Estimates from a network trained on simulations for possibly hypothetical materials (not simulated directly):

According to ML-r2SCAN, Ni4LiGe2 [#136] has a resistivity at 300 K of 20 μΩ cm. According to ML-PBEsol + spin-orbit coupling, Ac2Zr3Si2Ge6 [Cmcm] has a resistivity at 300 K of 51 μΩ cm.